Estimates from a network trained on simulations (not calculations)

When LaMgS4Sc (I-4) is calculated with ML-DFT (r2SCAN), the vibrational free energy (600 K) is -132 meV/atom.